Learned estimates of DFT results for materials that may not exist (not first-principles results)

Calculations on a crystalline Ta3NbC4 gate electrode on amorphous alumina with ML-r²SCAN (remark: a learned potential made the glass) yield an ideal work of separation with unrelaxed surfaces of 1.3 J m-2.

With ML-r²SCAN, we obtain for a CoRh gate electrode on amorphous hafnium silicate (remark: a learned potential made the glass) an ideal work of separation with unrelaxed surfaces of 1.0 J m-2.

Calculations on a Mo3Ta gate electrode on amorphous hafnium oxide, with 2 O/nm² at the interface with ML-r²SCAN (remark: a learned potential made the glass) yield an ideal work of separation with unrelaxed surfaces of 3.1 J m-2.

With ML-r²SCAN, we obtain for a BaLa gate electrode on amorphous alumina (remark: a learned potential made the glass) an ideal work of separation with unrelaxed surfaces of 2.5 J m-2.